About these data: all values are estimated by a machine-learned model of the named method and are neither calculated nor measured. Some random noise has been added.

The best-site segregation energy for Zn on Si(001) with F at an interstitial site at the interface (remark: an idealized interface), according to ML-predicted r2SCAN, is about -1.37 eV.
The ML-predicted r2SCAN data give the bulk-to-interface transfer energy (dopant energy at the best interface site minus that in the semiconductor) for an interface between Y5Sn3 and Si(001) containing Cu at an interstitial site (remark: an idealized interface) as -1.53 eV.
Applied to an interface between Ni5Ga3 and Si(111) containing Ge on a host lattice site (remark: an idealized interface), ML-predicted r2SCAN gives the bulk-to-interface transfer energy (dopant energy at the best interface site minus that in the semiconductor) as 0.2 eV.
Method: ML-predicted r2SCAN; property: segregation energy (best interface site versus semiconductor bulk, negative values favour pile-up); structure: an interstitial Ru atom where Ir meets Si(110) (remark: an idealized interface); value: -2.31 eV.
In the ML-predicted r2SCAN description of an interface between Ti and Si(110) containing the Se-on-Si substitution (remark: an idealized interface), the minimum segregation energy (interface minus semiconductor interior, at the most favourable site) is -2.30 eV.
ML-predicted r2SCAN | one Sc atom in an interstitial position at the interface of Ge(001) with an overlayer of SrSi (remark: an idealized interface) | segregation energy (dopant energy at the best interface site minus that inside the semiconductor) | -1.8 eV
Evaluating the segregation energy (dopant energy at the best interface site minus that inside the semiconductor) for B on the Si sublattice at the buried interface of Mo3Ga-covered Si(111) (remark: an idealized interface) with ML-predicted r2SCAN gives -0.86 eV.
